Machine-learning estimates for possibly hypothetical materials (not calculations):

Task: estimate the ML-r2SCAN result for Bi4AgF13 (I-4, no. 82).
Answer: volume per atom 14.1 Å³/atom

Q: What does ML-r2SCAN give for Sr8Zr2Ta19Fe14Co2Ir5Ge5Sb16S8 (Imm2)?
A: The volume per atom is 19.2 Å³/atom.